Rough figures, taken from calculations and perturbed at random.

Applied to Be in place of Al, Ga or In at the interface of In0.5Al0.5P on In0.5Ga0.5P(001) (1.55×10¹⁴ per cm²), approximate HSE06 gives the site energy when replacing aluminum in the interior of In₀.₅Al₀.₅P, with the main interface site taken as zero as 0.1 eV.
Approximate r²SCAN E(Si site, 1st atomic layer of Si₀.₇₅Ge₀.₂₅) − E(main interface site) for Mg in place of Ge or Si at the interface of Si0.75Ge0.25 on Si(001) (1.69×10¹⁴ per cm²) (remark: the alloy is an ordered stand-in): 0.12 eV.
[approximate HSE06] The energy of an interstitial in bulk Si relative to the main interface site for Na as an interstitial at the interface of Si0.75Ge0.25 on Si(110) (1.19×10¹⁴ per cm²) (remark: the alloy is an ordered stand-in) is 0.16 eV.
Checked the approximate r²SCAN site energy when replacing silicon in the interior of Si₀.₅Ge₀.₅, with the main interface site taken as zero for the Si₀.₅Ge₀.₅/Ge(001) heterojunction with an interfacial Ge or Si atom replaced by Be (2D concentration of 1.55×10¹⁴ atoms per cm²) (remark: the alloy is an ordered stand-in) and got about 0.52 eV.
According to approximate HSE06, the E(interstitial in In₀.₂₅Ga₀.₇₅N bulk) − E(main interface site) for the In₀.₂₅Ga₀.₇₅N/GaN(0001) heterojunction with an interfacial F interstitial (2D concentration of 2.85×10¹⁴ atoms per cm²) equals about -0.05 eV.
Using approximate HSE06, we find that the E(interstitial in Al₀.₂₅Ga₀.₇₅As bulk) − E(main interface site) for the Al₀.₂₅Ga₀.₇₅As/GaAs(001) heterojunction with an interfacial H interstitial (2D concentration of 1.56×10¹⁴ atoms per cm²) is about 0.07 eV.
Property: energy change on moving the impurity from the main interface site to a substitutional site in the silicon interior; system: Tl incorporated on Ge or Si sites at the boundary between the Ge layer and the underlying Si(001) (2D concentration of 1.69×10¹⁴ atoms per cm²); approximate r²SCAN value: 0.4 eV.
Within approximate r²SCAN, the substitutional impurity energy in the second atomic plane of germanium, referenced to the principal interface site for indium occupying the germanium site at the interface of GaAs grown on (110)-oriented germanium (2D concentration of 1.46×10¹⁴ atoms per cm²) comes to 0.17 eV.
[approximate HSE06] The substitutional impurity energy in the second atomic plane of germanium, referenced to the principal interface site for In in place of Ge or Si at the interface of Ge on Si(001) (1.69×10¹⁴ per cm²) is about -0.02 eV.
Approximate HSE06 | H (interstitial) at the boundary between the Si₀.₅Ge₀.₅ layer and the underlying Si(001) (2D concentration of 1.69×10¹⁴ atoms per cm²) (remark: the alloy is an ordered stand-in) | energy of an interstitial at the interface relative to the main interface site | 0.00 eV
For Te in place of Ge or Si at the interface of Si on Si0.75Ge0.25(001) (1.66×10¹⁴ per cm²) (remark: the alloy is an ordered stand-in), the site energy when replacing silicon in the interior of Si₀.₇₅Ge₀.₂₅, with the main interface site taken as zero expected from approximate HSE06 is about 0.05 eV.
For the substitutional impurity energy in the second atomic plane of silicon, referenced to the principal interface site of selenium occupying the silicon site at the interface of GaP grown on (001)-oriented silicon (2D concentration of 1.69×10¹⁴ atoms per cm²), approximate r²SCAN yields about -0.01 eV.
The approximate r²SCAN site energy when replacing phosphorus in the interior of In₀.₅Ga₀.₅P, with the main interface site taken as zero for O in place of P at the interface of In0.5Al0.5P on In0.5Ga0.5P(001) (1.55×10¹⁴ per cm²) is about 0.83 eV.
Here the dopant energy on the In lattice site in the second In₀.₅Ga₀.₅As atomic layer from the interface, relative to the primary interface site for germanium sitting on gallium or indium sites where the In₀.₅Ga₀.₅As layer meets the underlying InP(001) (2D concentration of 1.43×10¹⁴ atoms per cm²) is given by approximate HSE06 as 0.1 eV.
